# Values estimated by a neural network for known or invented materials

Compound  Functional  Remark  Work of separation [J/m^2]
Ti2N(111) (anti-rutile type) with a Cu3Au(111) overlayer  ML-r2SCAN+rVV10  this method failed a lab check  2.71
Re(0001) on TaSi2(0001) (C40 structure)  ML-r2SCAN+rVV10  this method failed a lab check  5.30
LiCl(110) (rock salt type) with a RuAl(110) overlayer  ML-r2SCAN+rVV10  this method failed a lab check  0.62
NiAl(110) on BaWO4(001) (scheelite structure)  ML-r2SCAN+rVV10  this method failed a lab check  0.60